Machine-learning estimates, not calculations

With estimated r2SCAN+rVV10, we obtain for ZrMo2(100)/hexagonal GaN(10-10) (remark: this method failed a lab check: work of separation) a work of separation of 3.21 J/m^2. Calculations on Ca(001) on PdSi(111) (MnP structure) with estimated r2SCAN+rVV10 (remark: this method has passed no lab check, and failed one on pairs that react) yield a work of separation of 2.25 J/m^2. Calculations on TaB2(10-11)/Rh2S3(001) with estimated r2SCAN+rVV10 (remark: this method failed a lab check: work of separation) yield a work of separation of 1.95 J/m^2. With estimated r2SCAN+rVV10, we obtain for NbB2(0001)/rhombohedral LaAlO3(11-20) (remark: this method failed a lab check: work of separation) a work of separation of 2.04 J/m^2. Calculations on BaSnO3(100)/LiI(100) with estimated r2SCAN+rVV10 yield a work of separation of 1.21 J/m^2. Calculations on CuAu(101) on CeO2(110) (fluorite structure) with estimated r2SCAN+rVV10 (remark: this method failed a lab check: a work of adhesion's change between two substrates) yield a work of separation of 1 J/m^2. Calculations on ScPd3(111)/CaS(100) with estimated r2SCAN+rVV10 (remark: this method failed a lab check: work of separation) yield a work of separation of 1.16 J/m^2. With estimated r2SCAN+rVV10, we obtain for NdRhO3(100)/YScO3(100) a work of separation of 3.3 J/m^2.